Estimated by a model fitted to DFT

Cmcm BaPd(010) on P63/mmc Pm(0001)
functional: estimated r2SCAN+rVV10
ideal work of separation: 1.3 J m⁻²

iridium monosilicide (011) on Hf3Si2(100)
functional: estimated r2SCAN+rVV10
ideal work of separation: 3.8 J m⁻²

ruthenium diantimonide (010) on cadmium fluoride (111)
functional: estimated r2SCAN+rVV10
ideal work of separation: 0.6 J m⁻²

PtCoO2(11-20) on Ba2ZnBi2(011)
functional: estimated r2SCAN+rVV10
remark: this method failed a lab check: work of separation
ideal work of separation: 1.7 J m⁻²

Ta-ended tantalum nitride (0001) (ε-TaN type)/calcium(111) interface
functional: estimated r2SCAN+rVV10
remark: this method has passed no lab check, and failed one on pairs that react
ideal work of separation: 3 J m⁻²

niobium diboride (0001) on dysprosium dihydride (111)
functional: estimated r2SCAN+rVV10
ideal work of separation: 3.3 J m⁻²

iron diarsenide (010) on cubic zinc sulfide (110)
functional: estimated r2SCAN+rVV10
ideal work of separation: 1.1 J m⁻²

TiIr3(111) on thallium bismuth telluride (0001)
functional: estimated r2SCAN+rVV10
remark: this method failed a lab check: work of separation
ideal work of separation: 0.9 J m⁻²